ScNaP$_{2}$Se$_{6}$ (2L) was studied in ML-r²SCAN+rVV10 (remark: this method failed a lab check), where its work of separation equals 0.234 J/m². Within ML-r²SCAN+rVV10, CdAs$_{2}$O$_{6}$ (2L) (remark: this method failed a lab check) is found to have a work of separation of 0.429 J/m².